Crystal & Symmetry & Case & Theory & Remark & Result \\
\hline
Ca (111) on Sr-terminated SrHfO$_{3}$ (010) (orthorhombic perovskite structure) & - & - & ML-r²SCAN+rVV10 & this method failed a lab check & ideal work of separation 1.0 J/m2 \\
a-Ta$_{0.73}$Ti$_{0.19}$In$_{0.08}$O$_{2.33}$ & - & - & ML-r²SCAN+rVV10 & a learned potential made the glass & dens. 7.0 g cm⁻³ \\
Zr3VS4 & P4/mmm & - & ML-r²SCAN & - & E$_{f}$ -1.6 eV atom⁻¹ \\
NaCrGeS3 & P21/m & (10-2) surface & ML-r²SCAN+rVV10 & - & ionization energy 4.4 eV \\
tetragonal BaTiO$_{3}$ (110) on top of orthorhombic BaTiO$_{3}$ (010) & - & - & ML-r²SCAN+rVV10 with HSE06 band edges & - & VBM of the film relative to the substrate 0.1 eV \\
interface between V$_{3}$Mo and HfO$_{2}$ & - & - & ML-r²SCAN & a learned potential made the glass; this method failed a lab check & EWF 3.8 eV \\
amorphous silicon-boron-nitrogen-hydrogen (37 at.% Si, 13 at.% B, 34 at.% N and 16 at.% H, mass density 2.658 g cm⁻³) & - & - & ML-r²SCAN+rVV10 & a learned potential made the glass & Young's modulus 186 GPa \\
ordered BeSi$_{0.5}$Ge$_{0.5}$ & P1 & 300 K & ML-r²SCAN & - & isotope-pure lattice thermal conductivity (LTC) 28 W/m-K \\
TlRaBr$_{3}$ & Cmce & - & ML-r²SCAN & - & hole effective mass m$_{p}$* 1.5 mₑ \\
junction between GaAs$_{1-x}$P$_{x}$ (x = 0.8125) and GaSb, strained to In$_{0.46}$Al$_{0.54}$As (001) & - & - & ML-HSE06 + SOC & this method failed a lab check & VBM of the first layer relative to the second layer -0.9 eV \\
RhMgIrO$_{6}$ & P-31c & - & ML-r²SCAN & - & estimated VBM–CBM gap 0.0 eV \\
Ga2Al2As2O9 & Pbam & S on As's site, in the growth that favours it most & ML-r²SCAN with HSE06 band edges & further charges may be stable & defect formation energy E^f for a mid-gap Fermi level 1.8 eV \\
ZnNiMoO4 & R-3c & - & ML-r²SCAN+U & - & high-frequency dielectric constant 6.0 \\
Ba$_{3}$Sb$_{2}$P$_{4}$ & Cc & barium vacancy ($\mathrm{V_{Ba}}$) diffusion, ion charge: 2, path: the easiest & ML-r²SCAN+rVV10 on a learned potential's paths & - & diffusion barrier 1.0 eV \\
V2MoIr & Fm-3m & (111) surface & ML-r²SCAN+rVV10 & - & γ$_{surf}$ 3.5 J/m2 \\
Ca$_{7}$YGe$_{8}$Ir$_{8}$C$_{4}$ & C2/m & (100) slab & ML-r²SCAN & - & WF 3.5 eV \\